Hf₀.₄₈Sr₀.₄₃Y₀.₀₉O₁.₅₂₅ glass
functional: ML-r2SCAN+rVV10
remark: a learned potential made the glass
E-modulus: 89 GPa

As₅₅Si₂₁Te₂₄ glass
functional: ML-r2SCAN+rVV10
remark: a learned potential made the glass
E-modulus: 26.8 GPa